| crystal | symmetry | system | functional | remark | result |
|---|---|---|---|---|---|
| Mo$_{3}$Si(110) [Pm-3n] contact to HfSiO$_{4}$(101) [I4$_{1}$/amd] | - | - | ML-r2SCAN+rVV10 with HSE06 band edges | this method failed a lab check | electron barrier 2.92 eV |
| P-6m2 MoP(0001) on P4mm BaTiO3(210) | - | - | ML-r2SCAN+rVV10 | this method failed a lab check | work of separation 2.08 J/m² |
| Ba in Co at 600 K | - | - | ML-r²SCAN | - | free energy of segregation to grain boundaries -2.21 eV |
| orthorhombic Ca$_{2}$GeS$_{3}$ | Immm | at 300 K | ML-r²SCAN | - | isotopically pure lattice thermal conductivity 2.99 W/(m K) |
| amorphous SiO$_{2}$/HfO$_{2}$ with a mixed-oxide dipole layer (75% Be, 25% Ho) | - | - | ML-r²SCAN | a learned potential made the glass; this method failed a lab check; the HfO2 is largely crystalline | threshold shift -0.066 V |
| monoclinic AcTiO$_{3}$Br | C2/m | - | ML-r²SCAN | - | estimated band gap 3.55 eV |
| Cu8SiS6 | Pmn21 | Co on Si's site | ML-HSE06 | further charges may be stable | transition level above valence band (0/-1) 0.16 eV |
| F-terminated diamond(111)–Lu$_{3}$Si$_{5}$ interface | - | - | ML-r2SCAN with HSE06 band edges | this method failed a lab check | electron barrier 0.75 eV |